Estimated by a model fitted to DFT

Task: estimate the surrogate HSE06 result for Fe in place of one Ga atom paired with W on the Ga site in wurtzite GaN.
Answer: binding energy (Fermi level at mid-gap) 0.32 eV

Task: estimate the ML-HSE06 result for the Sc_Si-Mn_i complex in diamond cubic Si (Fd-3m).
Answer: binding energy of the complex formed via Sc_Si(-1) + Mn_i(+2) → Sc_Si–Mn_i(+1) 1.44 eV

Q: What does ML-predicted r2SCAN give for Nb_int(+2) in GaAs (zinc-blende)?
A: The migration barrier is 1.81 eV.

Q: What does surrogate DFT-HSE06 give for vanadium diffusing interstitially in rhombohedral AlLaO3 (R-3c) (3+ charge state)?
A: The migration barrier is 1.81 eV.

Task: estimate the surrogate HSE06 result for a complex of N in place of one O atom and Y substituting for Si in α-quartz SiO2.
Answer: binding energy (positive if they attract) (N_O(-1) + Y_Si(-1) → N_O–Y_Si(-2)) -1.51 eV

Q: What does surrogate HSE06 give for Fe on Al's site next to a vacancy of Al in wurtzite AlN?
A: The charge-conserving binding energy for Fe_Al(0) + v_Al(+1) → Fe_Al–v_Al(+1) is 0.19 eV.

Q: What does ML-predicted HSE06 give for a complex of Ga substituting for O and a Si atom occupying an Y site in bixbyite Y2O3 (remark: shallow levels aren't counted)?
A: The location of ε(+4/+2) above the valence band edge is 2.47 eV.

Task: estimate the surrogate HSE06 result for substitutional hafnium on the zinc sublattice beside substitutional bromine on the oxygen sublattice in wurtzite ZnO.
Answer: binding energy of the +1 complex -1.11 eV

Q: What does ML-HSE06 give for the Al_Zn-Fe_i complex in crystalline InGaZnO4, with Ga and Zn ordered in rows?
A: The binding energy (attraction positive) for Al_Zn(+1) + Fe_i(+1) → Al_Zn–Fe_i(+2) is -0.45 eV.

Q: What does ML-predicted HSE06 give for Cd at a site normally held by Hf with the Cu_i defect as its nearest neighbour in monoclinic HfO2?
A: The binding energy associated with Cd_Hf(-2) + Cu_i(+1) → Cd_Hf–Cu_i(-1) is 0.96 eV.

Q: What does ML-HSE06 give for a single Pt atom replacing C as a nearest neighbour of interstitial O in 4H-SiC (remark: shallow levels aren't counted)?
A: The ε(+1/0) above the valence band maximum is 1.44 eV.

Q: What does ML-HSE06 give for a nearest-neighbor pair of Mg on the Zr site and Ca at a Zr site in m-ZrO2?
A: The binding energy (positive if they attract) (Fermi level at mid-gap) is -0.58 eV.

Task: estimate the surrogate HSE06 result for a P_Sn substitution beside Mg substituting for Sn in rutile SnO2.
Answer: complex binding energy, Mg_Sn(-2) + P_Sn(+1) → Mg_Sn–P_Sn(-1) 1.22 eV

Q: What does ML-predicted HSE06 give for Sr on the In site beside As on the In site in zinc-blende InP?
A: The charge-conserving binding energy for As_In(0) + Sr_In(-1) → As_In–Sr_In(-1) is 0.37 eV.

Q: What does ML-estimated HSE06 give for W substituting for C in the first coordination shell of a single S atom replacing C in C (Fd-3m)?
A: The fixed-charge binding energy (q = 0) is 2.73 eV.

Task: estimate the ML-HSE06 result for the first-neighbour pair formed by one N atom in place of a host O atom and the Y_Si substitutional defect in sinoite (Si2N2O).
Answer: charge-neutral pair binding energy 0.94 eV

Task: estimate the estimated HSE06 result for Ni on Si's site next to Sc on Hf's site in hafnon (HfSiO4).
Answer: energy lowering upon pairing, Ni_Si(+2) + Sc_Hf(-1) → Ni_Si–Sc_Hf(+1) 0.92 eV

Q: What does estimated r2SCAN give for mobile interstitial Fe, q = +3 in HfZrO4 (Pc) (ordered ferroelectric)?
A: The hopping barrier for long-range diffusion is 2.43 eV.

Q: What does ML-predicted HSE06 give for the Cu_B-N_B pair in hexagonal BN?
A: The binding energy evaluated at the valence band's top is 1.34 eV.